# Values estimated by a neural network for materials that may not exist (not calculations)

ML-r2SCAN+rVV10 gives a-As35S26Sb21In18 (remark: a learned potential made the glass) a modulus of elasticity in tension of 37.1 GPa. ML-r2SCAN predicts that Sn23La32 in I-4 has an elastic shear modulus of 26.3 GPa. ML-r2SCAN gives H in Mo at 400 K a GB segregation free energy of -0.94 eV. an ML model of the study of a defect (r2SCAN+rVV10, against HSE06's band edges) predicts that hydrogen in an interstitial position (H_i) in CO2 in P4_2/mnm (remark: further charges may be stable) has an E_form (mid-gap Fermi level, growth conditions favoring the defect) of 2.56 eV. ML-r2SCAN+rVV10 predicts that a film of Ru(0001) on W2C(101) (ζ-Fe2N structure) (remark: this method failed a lab check) has a work of separation of 4.73 J m-2. ML-r2SCAN+rVV10 with HSE06 band edges predicts that single-layer Bi2Se3 supported on NiSi2(110) (remark: this method failed a lab check) has an electron barrier height of -0.69 eV. ML-r2SCAN+rVV10 predicts that a bilayer of IrPS3 (remark: this method failed a lab check) has a work of separation of 0.314 J m-2. ML-r2SCAN with HSE06's shift predicts that amorphous Ti46B29Zn13Al12 oxide (remark: a learned potential made the glass; this method failed a lab check) has a predicted Tauc band gap of 4.21 eV. ML-r2SCAN+rVV10 gives the Ti3Se4(11-1) surface in C2/m a surface energy σ of 0.59 J m-2. ML-r2SCAN predicts that Ag3YBr6 in C2/m has a predicted band gap Eg of 2.58 eV. ML-r2SCAN predicts that the (102) surface of Mg16Sn7Ge8SiAs32 in I-4 has a surface energy σ of 0.69 J m-2. ML-r2SCAN+rVV10 gives a-Se70Sb22Ge8 (remark: a learned potential made the glass) a mass per unit volume of 4.80 g/cm3. ML-r2SCAN+rVV10 gives NH4Na5Zn4Sn5O17 in I-4m2 an average electron effective mass of 0.35 m_e. ML-r2SCAN predicts that the CoFeYP2(116) surface in I-4m2 has a vacuum work function of 3.81 eV. ML-HSE06 predicts that Tb(NbO3)3 in P21/c (remark: 4f levels left out) has a predicted band gap Eg of 4.40 eV. ML-r2SCAN+rVV10 gives the cubic Li2Se(110)/monoclinic ScNbO4(110) interface (remark: this method failed a lab check) a work of separation of 0.83 J m-2. ML-r2SCAN predicts that Ge as a dilute alloying solute in Ga in Fm-3m has a solution energy relative to the elemental solute of 0.61 eV. ML-r2SCAN predicts that the RuSr2O5(101) surface in Pnma (from the bulk band edges) has a VBM depth below vacuum of 4.59 eV. ML-r2SCANh predicts that Cs2SnI6O18 in R-3 has a low-frequency dielectric constant of 10.2. ML-r2SCAN predicts that VBaKO4 in P2_1 (calculated at 300 K) has a lattice contribution to thermal conductivity in the isotopically pure limit of 0.83 W/mK. ML-r2SCAN with hybrid band edges gives amorphous Ti0.6Al0.4O1.8 on monolayer MoTe2 (remark: a learned potential made the glass; this method failed a lab check) an Ec(insulator) - Ec(semiconductor) of 0.27 eV. ML-r2SCAN predicts that a neutral N vacancy in Ti2Be6SnN6O3 in P63mc (N-rich) has a formation energy E_f of 2.95 eV. an ML model of a dielectric-dependent hybrid with spin–orbit coupling predicts that PbTiO3/BaTiO3 on Ba0.5Ca0.5HfO3(001) (remark: this method failed a lab check) has an Ev(first layer) - Ev(second layer) of 0.74 eV. ML-r2SCAN predicts that the (001) surface of BTaO4 in C2/m has a VBM depth below vacuum of 7.39 eV. ML-r2SCAN+rVV10 predicts that a pair of Al_Sc and Sc_Al antisite defects in AlSc in Fm-3m (charge: 0) has an energy cost of swapping two nearby atoms of 1.92 eV. ML-r2SCAN predicts that the a-ZrO2–largely disordered CaZr interface, with 4.5 O/nm² at the interface (remark: a learned potential made the glass) has an unrelaxed interfacial separation energy per unit area of 4.10 J m-2. ML-HSE06 predicts that a substitutional boron impurity at the germanium site (B_Ge) in MgCaGe in Pnma (remark: further charges may be stable) has an ε(0/-1) − Ev of 0.01 eV. ML-r2SCAN+rVV10 with HSE06 band edges gives single-layer ZrS3 supported on Nb2CS2 (remark: this method failed a lab check) an electron barrier height of 1.04 eV. ML-r2SCAN gives Pt3Cu2Fe4Ga2Zr4 in P4/mbm an elastic shear modulus of 54 GPa. ML-r2SCANh gives Ba2Si5O9 in P4/mmm a predicted band gap Eg of 2.47 eV. ML-r2SCAN gives the ZrYGe3(101) surface in Cmcm a vacuum work function of 4.09 eV. ML-r2SCAN gives a-Si0.72Y0.28O1.62N0.16 (remark: a learned potential made the glass) an energy of formation (E_form) of -2.96 eV per atom.